{"formula": "Ba4 Be6 Ge3 Se10 Te14", "sg": "I4/mmm, #139", "xc": "ML-hybrid DFT (HSE06)", "ε∞": 8.2}
{"formula": "Li1 Mg1 N4 U1 Y1", "sg": "Pna21, #33", "xc": "ML-DFT (r2SCAN)", "ε∞": 6.80}
{"formula": "Na6 S4 Zn1", "sg": "P63mc, #186", "xc": "ML-hybrid DFT (HSE06)", "ε∞": 3.53}
{"formula": "Mo1 S4 Tl2", "sg": "Pnma, #62", "xc": "ML-hybrid DFT (HSE06)", "ε∞": 6.55}
{"formula": "C8H8Cl2CuNO2", "sg": "P-1, #2", "xc": "ML-r²SCAN+rVV10 and HSE06", "ε∞": 3.04}
{"formula": "SrBi2O4", "sg": "C2/c", "xc": "ML-hybrid DFT (HSE06)", "ε∞": 4.05}
{"formula": "ordered Mg0.25Cd0.25Zn0.5S", "sg": "Pm, #6", "xc": "ML-DFT (r2SCAN)", "ε_elec from r2SCAN": 4.94}
{"formula": "Rb2NbRh2O6", "sg": "Pm", "xc": "ML-DFT (r2SCAN)", "ε∞": 6.48}
{"formula": "NaAlCd2Te2Se2", "sg": "R-3c", "xc": "ML-DFT (r2SCAN)", "ε∞": 5.84}
{"formula": "Cs4 Se4 U1", "sg": "I-42m, #121", "xc": "ML-HSEsol", "ε∞": 3.66}
{"formula": "La1 Rb1 S1 Se1", "sg": "R3m, #160", "xc": "ML-r²SCAN and r²SCAN+rVV10", "ε∞": 4.63}
{"formula": "Co1 Cs1 N3", "sg": "P-1, #2", "xc": "ML-hybrid DFT (HSE06)", "ε∞": 4.35}